Estimates for ideal, clean interfaces

estimated r2SCAN+rVV10 run on lead iodide (0001) with a beryllium sulfide (111)B overlayer finished: work of separation = 0.3 J/m²
estimated r2SCAN+rVV10 run on Ir2Si(001) with a Cu3Sn(100) overlayer finished: work of separation = 3 J/m²
estimated r2SCAN+rVV10 run on magnesium orthogermanate (110) with a beryllium sulfide (110) overlayer finished: work of separation = 1.4 J/m²
estimated r2SCAN+rVV10 run on chrome carbide (100) with a NiMnSb(110) overlayer finished: work of separation = 3.4 J/m²
estimated r2SCAN+rVV10 run on aluminum(001)–calcium tungstate (112) (scheelite structure) interface (remark: this method failed a lab check: a work of adhesion's change between two substrates) finished: work of separation = 0.6 J/m²
estimated r2SCAN+rVV10 run on manganese titanate (0001) with a holmium monotelluride (100) overlayer (remark: this method failed a lab check: work of separation) finished: work of separation = 1.4 J/m²
estimated r2SCAN+rVV10 run on copper germanide (001) with a TiAlN2(001) [rock salt (100)] overlayer finished: work of separation = 2.1 J/m²
estimated r2SCAN+rVV10 run on zinc thioaluminate (100) with a Ca3SnO(100) overlayer finished: work of separation = 1.2 J/m²
estimated r2SCAN+rVV10 run on Pnnm Pd2B(101) on Pm-3m MgAg(110) finished: work of separation = 2.6 J/m²
estimated r2SCAN+rVV10 run on palladium silicide (11-21) with a NbPd3(112) overlayer finished: work of separation = 3.6 J/m²
estimated r2SCAN+rVV10 run on gold(100) with a V3S(110) overlayer finished: work of separation = 2.6 J/m²
estimated r2SCAN+rVV10 run on Pd4Se(001) with a MgPd(110) overlayer finished: work of separation = 3.1 J/m²